Surrogate-model predictions

ZrO2 (space group P42/nmc), Ca migration by the interstitial mechanism, tetragonal, charge +2 | ML-predicted DFT-r2SCAN | migration barrier 1.68 eV
AlAs (space group F-43m), Zr migration by the interstitial mechanism, zinc-blende, charge +1 | estimated DFT-r2SCAN | migration barrier 2.11 eV
polar orthorhombic hafnium(IV) oxide (space group Pca21, No. 29), (C_{Hf} + Ni_{i}) complex | estimated DFT-HSE06 | binding energy (positive if they attract) (C_Hf(0) + Ni_i(+2) → C_Hf–Ni_i(+2)) 1.96 eV
zircon-type hafnium(IV) silicate, (Fe_{Si} + Vac_{Hf}) complex | ML-predicted DFT-HSE06 (remark: shallow levels aren't counted) | transition level below conduction band (+1/0) 6.14 eV
α-aluminum(III) oxide (space group R-3c, No. 167), (La_{Al} + Se_{O}) complex | ML-DFT-HSE06 (remark: shallow levels aren't counted) | transition level above valence band (+3/+2) 0.74 eV
4H-carborundum, (K_{i} + N_{i}) complex | estimated DFT-HSE06 | binding energy (positive if they attract) (between neutral defects) 2.42 eV
zinc-blende ZnTe, vacancy-assisted diffusion of substitutional selenium on tellurium sites, charge state -2 | ML-predicted DFT-HSE06 | migration barrier 2.24 eV
CaF2 (space group Fm-3m), Nb on Ca's site next to Ta on Ca's site | ML-predicted DFT-HSE06 (remark: shallow levels aren't counted) | transition level above valence band (-1/-2) 8.65 eV
ordered Hf0.5Zr0.5O2 (space group Pc, No. 7), (C_{O} + Li_{i}) complex, an ordered alloy | ML-estimated DFT-HSE06 | binding energy (positive if they attract) (C_O(+6) + Li_i(+1) → C_O–Li_i(+7)) -0.49 eV
wurtzite zinc monoxide, Ru_{i} migration, charge state +4 | ML-estimated DFT-r2SCAN | migration barrier 1.54 eV
Si2N2O (disilicon dinitride oxide) (space group Cmc21, No. 36), (C_{Si} + P_{N}) complex | estimated DFT-HSE06 | binding energy (positive if they attract) (C_Si(+1) + P_N(+1) → C_Si–P_N(+2)) 2.19 eV
bixbyite In2O3 (space group Ia-3), S on O's site next to W on In's site | estimated DFT-HSE06 (remark: shallow levels aren't counted) | transition level below conduction band (+5/+3) 1.84 eV
zinc-blende CdTe (space group F-43m), C on Te's site next to Y on Cd's site | ML-predicted DFT-HSE06 | binding energy (positive if they attract) (C_Te(0) + Y_Cd(+1) → C_Te–Y_Cd(+1)) 0.44 eV
MgO (magnesium monoxide) (space group Fm-3m, No. 225), (C_{Mg} + Hf_{Mg}) complex | surrogate DFT-HSE06 (remark: shallow levels aren't counted) | transition level above valence band (-2/-3) 6.27 eV
cassiterite (tin(IV) oxide), (In_{Sn} + La_{Sn}) complex | ML-DFT-HSE06 | binding energy (positive if they attract) (In_Sn(0) + La_Sn(+1) → In_Sn–La_Sn(+1)) 0.88 eV
hexagonal lanthanum sesquioxide, (Ga_{La} + Vac_{La}) complex | ML-DFT-HSE06 | binding energy (positive if they attract) (Ga_La(0) + v_La(0) → Ga_La–v_La(0)) 0.51 eV